Machine-learning estimates, not calculations

Formula & Functional & Remark & Result \\
\hline
hexagonal close-packed osmium(10$\bar{1}$1) grown on trigonal silica(01$\bar{1}$1) & ML-estimated r2SCAN+rVV10 & this method failed a lab check: work of separation & ideal work of separation (W$_{sep}$) 1.92 J m-2 \\
rhodium(111)–V-ended A15-type trivanadium silicide (111) interface & ML-estimated r2SCAN+rVV10 & this method has passed no lab check, and failed one on pairs that react & separation work 5.35 J m-2 \\
antifluorite dirhodium phosphide (110) grown on tetragonal tin dioxide (110) & ML-estimated r2SCAN+rVV10 & this method failed a lab check: work of separation & ideal work of separation (W$_{sep}$) 1.36 J m-2 \\
rhombohedral KErTe$_2$(10$\bar{1}$4) grown on tetragonal CdZnTe$_2$(100) [zincblende (110)] & ML-estimated r2SCAN+rVV10 & - & ideal work of separation (W$_{sep}$) 0.45 J m-2 \\
Pm-3n Nb3Ge(100) on Fm-3m CaO(100) & ML-estimated r2SCAN+rVV10 & this method failed a lab check: work of separation & ideal work of separation (W$_{sep}$) 1.35 J m-2 \\
hexagonal NdGa$_2$(10$\bar{1}$2) grown on cubic strontium sulfide (100) & ML-estimated r2SCAN+rVV10 & this method failed a lab check: work of separation & ideal work of separation (W$_{sep}$) 0.99 J m-2 \\
hexagonal titanium diboride (10$\bar{1}$2) grown on B1 magnesium oxide (100) & ML-estimated r2SCAN+rVV10 & this method failed a lab check: work of separation & ideal work of separation (W$_{sep}$) 1.9 J m-2 \\
tetragonal indium bismuthide (001) grown on cubic iridium(100) & ML-estimated r2SCAN+rVV10 & - & ideal work of separation (W$_{sep}$) 3.08 J m-2 \\